Throughout this document, values are a machine-learned model's estimates of what the named functional would produce, not calculations or measurements. Some random noise has been added.

With the ML-HSE06 functional, the pairing energy (isolated neutral defects minus neutral pair, positive if bound) for P substituting for O and one B atom in an interstitial position on neighbouring sites in bixbyite Y2O3 works out to 4.93 eV.
As for the first-neighbour pair formed by a single Ta interstitial and the Cr interstitial in β-Ga2O3, the binding energy (energy released when two neutral defects form a neutral pair) with ML-HSE06 comes out at about 0.04 eV.
Note that the ML-HSE06 defect-pair binding energy for Cr substituting for W adjacent to Ru substituting for W in monolayer WSe2 (remark: all defects neutral) is 1.09 eV.
System: the P_Te substitutional defect and H occupying one Te site side by side in ZnTe; functional: ML-HSE06; binding energy (energy released when two neutral defects form a neutral pair): 1.19 eV.
The ML-HSE06 defect-pair binding energy for substitutional Sn on the Sc site adjacent to one Sb atom in place of a host O atom in bixbyite Sc2O3 (remark: all defects neutral) is 3.1 eV.
Checked the ML-HSE06 neutral-state binding energy for HfZrO4 with Au substituting for Hf sitting right next to one As atom in place of a host Zr atom and got about 3.5 eV.
In ML-HSE06, the neutral-pair binding energy associated with monolayer WSe2 in which an empty Se lattice site has captured one Nb atom adsorbed on the sheet is 3.1 eV.
When a complex of Ba occupying one Al site and the Fe_i defect at nearest-neighbour separation in α-Al2O3 is treated with ML-HSE06, the neutral-pair binding energy (positive when the pair is more stable than its separate neutral parts) is 6.6 eV.
The ML-HSE06 defect-defect binding energy for the Zr interstitial adjacent to substitutional Li on the Cu site in Cu2O (remark: all defects neutral) is 0.49 eV.
For reference, the ML-HSE06 pairwise binding energy for W at an interstitial site directly beside the Bi_Te substitutional defect in zinc-blende ZnTe (remark: all defects neutral) is 1.82 eV.
Note on the nearest-neighbour configuration of an extra Sc atom between lattice sites and an interstitial S atom in SiC (P63mc): binding energy (cost of moving the two defects far apart, all species neutral) with ML-HSE06 is 3.25 eV.
Q: What is the ML-HSE06 binding energy (drop in energy from two distant neutral defects to one neutral pair) for Ta on the Mo sublattice directly beside the Mg_Mo substitutional defect in monolayer MoSe2? A: about 1.3 eV.
Applied to a pair of adjacent defects in LaAlO3 (R-3c) comprising a vacancy on the O sublattice and a single Bi atom replacing O, ML-HSE06 gives the pair stabilization energy (energy saved by combining two neutral defects into a neutral complex) as about 3.9 eV.
We consider one Mo atom in place of a host Zn atom and a vacancy on the Te sublattice side by side in zinc-blende ZnTe, for which the ML-HSE06 complex binding energy (sum of the two neutral formation energies minus that of the neutral pair) is 0.82 eV.
The value we adopt for the ML-HSE06 defect-pair binding energy of one W atom in place of a host Ga atom paired with a vacancy on the Ga sublattice at nearest-neighbour distance in zinc-blende GaP (remark: all defects neutral) is 0.7 eV.
Modelling H substituting for P as a nearest neighbour of Sb on the P sublattice in zinc-blende InP with ML-HSE06, one finds that the neutral-pair binding energy (positive when the pair is more stable than its separate neutral parts) is 0.56 eV.
